Surrogate-model predictions

{"formula": "monoclinic HfO2", "case": "As on O's site next to In on Hf's site", "xc": "estimated HSE06", "binding energy (positive if they attract) (As_O(-1) + In_Hf(-1) → As_O–In_Hf(-2)) [eV]": 0.17}
{"formula": "rhombohedral LaAlO3", "sg": "R-3c", "case": "substitutional B on the La site immediately neighbouring one Mg atom in place of a host Al atom", "xc": "ML-HSE06", "remark": "shallow levels aren't counted", "E(+3/+2) − E_VBM [eV]": 0.15}
{"formula": "germanium", "case": "nearest-neighbour pair of the Cl interstitial and Sb substituting for Ge", "xc": "estimated HSE06", "remark": "shallow levels aren't counted", "ε(+2/+1) − E_V [eV]": 0.33}
{"formula": "silicon", "case": "1NN complex of the Li interstitial with interstitial F", "xc": "ML-estimated HSE06", "binding energy (attraction positive) for F_i(-1) + Li_i(+1) → F_i–Li_i(0) [eV]": 0.89}
{"formula": "InGaZnO4", "sg": "P2/m", "case": "complex of substitutional Al on the Zn site and Y occupying one In site at nearest-neighbour separation, an ordered alloy", "xc": "ML-HSE06", "complex binding energy with E_F at mid-gap [eV]": 0.05}
{"formula": "zinc-blende CdTe", "case": "+1 state of Zr_int", "xc": "ML-estimated HSE06", "migration enthalpy [eV]": 1.28}
{"formula": "HfZrO4", "sg": "Pc", "case": "substitutional S on the O site and an interstitial C atom side by side, an ordered alloy", "xc": "estimated HSE06", "pair binding energy at total charge +6 [eV]": -0.61}
{"formula": "4H-SiC", "case": "complex of Al at a Si site and Be at a C site", "xc": "ML-estimated HSE06", "fixed-charge binding energy (q = -1) [eV]": 0.54}
{"formula": "wurtzite AlN", "sg": "P63mc", "case": "Cd on Al's site next to Li on Al's site", "xc": "ML-estimated HSE06", "binding energy (positive if they attract) (Cd_Al(-1) + Li_Al(-2) → Cd_Al–Li_Al(-3)) [eV]": -1.06}
{"formula": "antiferrodistortive SrTiO3", "case": "C on the O site next to a N atom at an interstitial site", "xc": "estimated HSE06", "remark": "shallow levels aren't counted", "transition level above valence band (-1/-3) [eV]": 3.19}
{"formula": "alpha-Al2O3", "sg": "R-3c", "case": "vacancy left by a missing Al atom immediately neighbouring P at a site normally held by Al", "xc": "estimated HSE06", "remark": "shallow levels aren't counted", "-1/-3 level, VBM-referenced [eV]": 6.05}
{"formula": "zinc-blende AlAs", "case": "nearest-neighbour configuration of a single As vacancy and the Hf_Al substitutional defect", "xc": "ML-predicted HSE06", "pair binding energy (Hf_Al(+1) + v_As(+1) → Hf_Al–v_As(+2)) [eV]": 0.25}
{"formula": "bulk 2H-WSe2", "case": "one Sc atom in place of a host W atom next to Mg at a site normally held by W", "xc": "estimated HSE06", "remark": "shallow levels aren't counted", "-2/-3 level relative to the VBM [eV]": 1.44}
{"formula": "wurtzite ZnO", "case": "Y_Zn substitutional defect with a single N atom replacing O as its nearest neighbour", "xc": "ML-estimated HSE06", "energy gain upon N_O(0) + Y_Zn(+1) → N_O–Y_Zn(+1) [eV]": 0.1}
{"formula": "cubic GaAs", "case": "Ag_Ga-F_i complex", "xc": "surrogate HSE06", "binding energy (positive if they attract) (Ag_Ga(0) + F_i(-1) → Ag_Ga–F_i(-1)) [eV]": 0.48}
{"formula": "cuprite (Cu2O)", "case": "gallium replacing a copper atom paired with a Mn_i interstitial", "xc": "ML-estimated HSE06", "binding energy (positive if they attract) (Ga_Cu(0) + Mn_i(+1) → Ga_Cu–Mn_i(+1)) [eV]": 0.54}
{"formula": "bixbyite In2O3", "sg": "Ia-3", "case": "interstitial H atom and an extra Cr atom between lattice sites side by side", "xc": "surrogate HSE06", "association energy for Cr_i(+3) + H_i(+1) → Cr_i–H_i(+4) [eV]": -0.91}
{"formula": "monoclinic Ga2O3", "case": "single F interstitial adjacent to In on the Ga sublattice", "xc": "ML-estimated HSE06", "binding energy of the complex formed via In_Ga(0) + F_i(-1) → In_Ga–F_i(-1) [eV]": 0.25}
{"formula": "GaP", "sg": "F-43m", "case": "diffusing Ta interstitials in charge state +1, zinc-blende", "xc": "ML-r2SCAN", "diffusion barrier [eV]": 1.64}
{"formula": "cubic BAs", "case": "silicon at an arsenic site paired with tellurium substituting for arsenic", "xc": "ML-HSE06", "binding energy (positive if they attract) (between neutral defects) [eV]": 2.19}
{"formula": "rutile TiO2", "sg": "P42/mnm", "case": "Co interstitial beside C at an O site", "xc": "estimated HSE06", "remark": "shallow levels aren't counted", "thermodynamic charge transition level (+1/-1) from the valence band [eV]": 2.7}
{"formula": "monoclinic ZrO2", "sg": "P21/c", "case": "Cl substituting for O next to an In_Zr substitution", "xc": "ML-HSE06", "binding energy for all-neutral constituents [eV]": 5.14}
{"formula": "C", "sg": "Fd-3m", "case": "complex of gallium substituting for carbon and interstitial potassium", "xc": "ML-estimated HSE06", "remark": "shallow levels aren't counted", "ε(+1/0) referenced to the valence band edge [eV]": 0.43}
{"formula": "hexagonal La2O3", "case": "complex of substitutional Ti on the La site and one Mo atom in place of a host La atom at nearest-neighbour separation", "xc": "ML-estimated HSE06", "remark": "shallow levels aren't counted", "E(+1/0) − E_VBM [eV]": 3.85}
{"formula": "Ir", "sg": "Fm-3m", "case": "Pd hopping via vacancies, fcc, on Ir's site, paired with a vacancy of Ir", "xc": "estimated r2SCAN", "migration barrier [eV]": 2.48}
{"formula": "rutile SnO2", "sg": "P42/mnm", "case": "Zn on Sn's site next to interstitial Cu", "xc": "estimated HSE06", "energy released by the reaction Zn_Sn(-2) + Cu_i(+2) → Zn_Sn–Cu_i(0) [eV]": 2.7}
{"formula": "rutile GeO2", "case": "one Cl atom in an interstitial position and an interstitial Li atom side by side", "xc": "ML-HSE06", "binding energy associated with Cl_i(-1) + Li_i(+1) → Cl_i–Li_i(0) [eV]": 0.99}
{"formula": "LiTaO3", "sg": "R3c", "case": "interstitial Nb diffusion, rhombohedral, charge +2", "xc": "estimated r2SCAN", "activation energy for migration [eV]": 2.2}
{"formula": "rock-salt MgO", "case": "one Te atom in place of a host O atom and the H_i defect on neighbouring sites", "xc": "ML-HSE06", "binding energy (positive if they attract) (Te_O(+2) + H_i(+1) → Te_O–H_i(+3)) [eV]": -0.28}
{"formula": "HfSiO4", "sg": "I41/amd", "case": "interstitially diffusing Te, q = +2, zircon-type", "xc": "ML-predicted HSE06", "rate-limiting migration barrier [eV]": 0.71}
{"formula": "CaF2", "sg": "Fm-3m", "case": "Ge at a Ca site next to Mo on the Ca site", "xc": "surrogate HSE06", "binding energy of the neutral pair [eV]": 0.89}
{"formula": "InP", "sg": "F-43m", "case": "interstitial tungsten diffusion, zinc-blende, charge 0", "xc": "estimated r2SCAN", "energy barrier for diffusion (excluding formation) [eV]": 1.12}